Estimates from a network trained on simulations for real and hypothetical materials.

Formula & Symmetry & Functional & Elastic stiffness C12 [GPa] \\
\hline
orthorhombic AuWNi6 & Pmm2 & ML-r2SCAN & 160 \\